Machine-learning estimates, not calculations

At the estimated DFT-r2SCAN level, Zr hopping between interstitial positions in zincblende boron arsenide (+1 charge state) shows a migration barrier of 2.19 eV.

At the ML-predicted DFT-HSE06 level, Al at the Zn position complexed with Ca at the In position in InGaZnO₄ (IGZO) in P2/m (long-range-ordered alloy) shows a binding energy of the complex (neutral defects, energy released on pairing) of 2.92 eV.

At the estimated DFT-HSE06 level, C on S's site next to W on Zn's site in zinc-blende ZnS in F-43m shows a binding energy of the complex ((C(S)-W(Zn))•• from C(S)× + W(Zn)••, energy released on pairing) of 0.84 eV.

According to ML-predicted DFT-HSE06, Sn at the Si position complexed with a Mn interstitial defect in beta-silicon nitride has a binding energy of the complex ((Sn(Si)-Mnᵢ)′′′ from Sn(Si)′′ + Mnᵢ′, energy released on pairing) of 0.01 eV.